Estimated by a model fitted to DFT

When As on Si's site next to Se on O's site in alpha-quartz SiO2 (P3221) is calculated with ML-hybrid DFT (HSE06), the pairing energy (neutral defects, energy cost of separating the pair) is 1.1 eV. When Al on Ga's site next to Zr on Ga's site in wurtzite GaN (P63mc) is calculated with ML-hybrid DFT (HSE06), the pairing energy ((Al(Ga)-Zr(Ga))[+] from Al(Ga)[0] + Zr(Ga)[+], energy cost of separating the pair) is 0.01 eV. When boron hopping between interstitial positions in rhombohedral LaAlO3 (R-3c) (rhombohedral, q = -1) is calculated with estimated DFT (r2SCAN), the migration barrier is 1.85 eV. When the (Co(C) + H(i)) complex in 4H-SiC is calculated with ML-predicted hybrid DFT (HSE06), the pairing energy ((Co(C)-H(i))[2+] from Co(C)[+] + H(i)[+], energy cost of separating the pair) is 0.74 eV. We ran estimated hybrid DFT (HSE06) on Si on O's site next to Zn on Zr's site in HfZrO4 (Pc) (an ordered alloy) and found that its pairing energy ((Si(O)-Zn(Zr))[5+] from Si(O)[6+] + Zn(Zr)[−], energy cost of separating the pair) is 3.25 eV. When the (K(Hf) + Mg(Hf)) complex in polar orthorhombic HfO2 (Pca21) is calculated with estimated hybrid DFT (HSE06), the pairing energy ((K(Hf)-Mg(Hf))[3−] from K(Hf)[−] + Mg(Hf)[2−], energy cost of separating the pair) is 0.81 eV. We ran ML-estimated hybrid DFT (HSE06) on Be on Si's site next to Ni on Si's site in zinc-blende SiGe (F-43m) (an ordered alloy) (remark: shallow levels aren't counted) and found that its transition level ε(2−/−) measured down from the CBM is 0.54 eV. When the (Sb(C) + H(i)) complex in cubic C (Fd-3m) is calculated with estimated hybrid DFT (HSE06), the pairing energy ((Sb(C)-H(i))[+] from Sb(C)[+] + H(i)[0], energy cost of separating the pair) is -0.28 eV. We ran ML-estimated hybrid DFT (HSE06) on W on Sn's site next to interstitial Na in alpha-SnO (P4/nmm) and found that its pairing energy (E_F at the CBM, energy cost of separating the pair) is 0.14 eV. When diffusion of oxygen-site bromine via oxygen vacancies in cubic Y3Al5O12 (Ia-3d) (garnet, q = +1) is calculated with ML-predicted DFT (r2SCAN), the migration barrier is 3.47 eV. We ran ML-estimated hybrid DFT (HSE06) on the (Be(Ga) + Ti(Ga)) complex in zincblende GaP (remark: shallow levels aren't counted) and found that its transition level ε(−/0) measured from the VBM is 1.31 eV. We ran ML-estimated hybrid DFT (HSE06) on the (Cd(La) + Ni(i)) complex in hexagonal La2O3 (P-3m1) and found that its pairing energy ((Cd(La)-Ni(i))[2+] from Cd(La)[−] + Ni(i)[3+], energy cost of separating the pair) is 1.27 eV.